Values estimated by a neural network for real and hypothetical materials

| Compound | Symmetry | Case | Theory | Remark | Result |
|---|---|---|---|---|---|
| β-Ga$_{2}$O$_{3}$/β-AlGaO$_{3}$ heterojunction, coherently strained to (001)-oriented β-Al$_{0.5}$In$_{0.5}$GaO$_{3}$ | - | - | an ML model of a dielectric-dependent hybrid + SOC | this method failed a lab check | conduction band offset (β-AlGaO$_{3}$ relative to β-Ga$_{2}$O$_{3}$) 0.9 eV |
| Mg4ZrTi3O12 | I4mm | - | ML-r2SCANh | without LO-TO splitting | highest-frequency Γ mode without LO–TO splitting 813 1/cm |
| hexagonal MnZr$_{27}$Te$_{26}$ | P$\bar{6}$m2, no. 187 | - | ML-r2SCANh | - | formation enthalpy -1.0 eV atom⁻¹ |
| monoclinic LiLa$_{2}$USi$_{2}$Se$_{4}$S$_{6}$ | P2$_{1}$/c, no. 14 | - | ML-optB86b-vdW | - | estimated electronic band gap 0.8 eV |
| single-layer tungsten disulfide with an amorphous calcium zirconate overlayer | - | - | ML-r2SCAN with hybrid band edges | a learned potential made the glass; this method failed a lab check | conduction band offset (barrier for electrons) 2.9 eV |
| amorphous Te81Bi19 oxide | - | - | ML-r2SCAN+rVV10 | a learned potential made the glass | Young's modulus 43 GPa |
| CuOs | Pm-3m | (100) surface | ML-LDA | - | vacuum work function 4.9 eV |
| Sc$_{5}$Si$_{3}$/beryllium telluride (001) Schottky junction | - | - | ML-r²SCAN | - | interfacial energy γ 0.1 J m⁻² |